Estimates, from a fitted model

# ML-estimated average atomic volume [Å³]; ML-estimated formation enthalpy [eV/atom]; ML-estimated thermal conductivity [W m⁻¹ K⁻¹]; ML-estimated characteristic Debye temperature [kelvin]
Cs₂Au₃ is 31.3, -0.33, 14.2, 120
Bi₃Cu is 27.6, 0.05, 11.8, 120
ZnAg2S2 is 19.03, -0.42, 0.499, 210
Pr₂Mo₂O₇ is 12.86, -2.84, 3.08, 460
Y2Rh5Ge is 16.50, -0.77, 14.5, 320
MgH₈CrO₈ is 9.43, -1.38, 1.77, 420
monoclinic LiLuTe₂O₈ [P2/c] is 12.02, -1.93, 3.30, 390
Li₉Ga₃V₈O₂₉ is 11.71, -2.41, 2.37, 480
Sr₂BeReSe₆ is 24.7, -1.12, 0.80, 190
AgH₆C₃O₆S is 10.26, -0.74, 1.08, 270
Ba₄Mn₃Ge₃O₁₅ is 14.86, -2.51, 2.77, 360
CsNb2As0.2P0.8Se10 is 28.0, -0.63, 0.71, 160
Ag₁₅P₄Se₁₆F₃ is 22.3, -0.34, 0.244, 140
HgNdS₂Cl is 24.2, -1.58, 0.71, 200
Ge₁₁Se₅H₈ is 20.5, -0.07, 3.22, 200
hexagonal Rb₃Nb₂Cl₉ [P6₃/mmc] is 27.7, -1.90, 0.87, 170
LiMnO(PO₄) is 10.23, -2.33, 4.15, 610
Cu2CrN2Cl2O4 is 16.57, -0.68, 2.38, 240
Ga₁₅Rh₈₅ is 13.87, -0.18, 57, 440
HScNiO₃ is 9.50, -2.32, 4.85, 570
Sc₆Si₇Rh₁₆ is 14.58, -1.06, 8.9, 390
CuH₅NBr is 11.37, -0.33, 1.18, 250
Na₂B₄S₇ is 19.71, -0.76, 3.27, 290
BaSnPt is 27.8, -0.91, 6.1, 190